Machine-learning estimates, not calculations

{"formula": "hexagonal ZrB2(0001) on top of tetragonal SrTiN2(001)", "xc": "surrogate r2SCAN+rVV10", "remark": "this method failed a lab check: work of separation", "work of separation (WoS) [J m-2]": 1.3}
{"formula": "ZrO2(100) (polar orthorhombic hafnia structure)–Ba(110) interface", "xc": "surrogate r2SCAN+rVV10", "remark": "this method failed a lab check: a work of adhesion's change between two substrates", "interfacial cleavage energy [J m-2]": 1.4}
{"formula": "cubic BeSe(111)A on top of tetragonal PtS(100)", "xc": "surrogate r2SCAN+rVV10", "work of separation (WoS) [J m-2]": 1.45}
{"formula": "orthorhombic CuSe2(010) on top of rhombohedral MgTiO3(01-12)", "xc": "surrogate r2SCAN+rVV10", "remark": "this method failed a lab check: work of separation", "work of separation (WoS) [J m-2]": 0.55}
{"formula": "orthorhombic Ni3B(010) on top of trigonal BaMg2P2(0001)", "xc": "surrogate r2SCAN+rVV10", "remark": "this method failed a lab check: work of separation", "work of separation (WoS) [J m-2]": 2.65}
{"formula": "orthorhombic Sr2Sn(001) on top of monoclinic Al2O3(100)", "xc": "surrogate r2SCAN+rVV10", "work of separation (WoS) [J m-2]": 0.57}
{"formula": "rhombohedral Y2C(10-14) on top of orthorhombic Ni2Si(100)", "xc": "surrogate r2SCAN+rVV10", "work of separation (WoS) [J m-2]": 3.51}
{"formula": "tetragonal TeO2(101) on top of orthorhombic OsSb2(110)", "xc": "surrogate r2SCAN+rVV10", "work of separation (WoS) [J m-2]": 0.5}